# Estimates from a network trained on simulations for known or invented materials (not simulated directly)

With ML-r²SCAN and r²SCAN+rVV10, we obtain for KPrGeSe4 (P21) a high-frequency dielectric constant of 5.43.
Calculations on the (510) surface of Ca4Mg8ZnCu2Pt3 (C2/c) with ML-r²SCAN yield a work function of 3.39 eV.
Calculations on Sr₈Mg (#139) with ML-r²SCAN yield an estimated Eg of 0.00 eV.
With ML-r²SCAN+rVV10, we obtain for 1L SnS contacted by RuO₂(110) a rigid work of separation of 1.90 J m-2.
Calculations on the (101̄) surface of Mg₃Ga₃N₅ (#2) with ML-r²SCAN yield a γ_surf of 1.23 J m-2.
Calculations on Al₄SbP₃ (#38) with ML-r²SCAN+rVV10 yield an estimated Eg of 0.67 eV.
With ML-RPBE, we obtain for the (0001) surface of Sc2Pt4GaPb (P-3m1) an Ead of N using RPBE of 0.43 eV.
With ML-r²SCAN+rVV10, we obtain for Ag₂SeO₄(011)/LiZnN(110) (remark: this method failed a lab check) a work of separation W_sep of 1.55 J m-2.
Calculations on 1L WS₂ with an a-Ac₂Sr₂O₅ overlayer with ML-r²SCAN with hybrid band edges (remark: a learned potential made the glass; this method failed a lab check) yield a conduction band offset (Ac₂Sr₂O₅ relative to WS₂) of 2.86 eV.
Calculations on Zn6VO4(AsO4)3 (P1) with ML-r²SCAN yield an effective hole mass of 8.0 m_0.
With ML-r²SCAN, we obtain for FeNp₈Te₆ (#59) a bulk modulus K of 50.9 GPa.
Calculations on a dilute Sn solute in Rh (Im-3m) with ML-r²SCAN yield a solution energy relative to the elemental solute of -0.79 eV.